Machine-learning estimates, not calculations

1. monoclinic HfO2, Zr–Mo complex (Zr_Hf–Mo_Hf): ML-predicted DFT-HSE06 association energy for (Mo_Hf-Zr_Hf)^{-3} from Mo_Hf^{-3} + Zr_Hf^{0} (positive if bound) 0.05 eV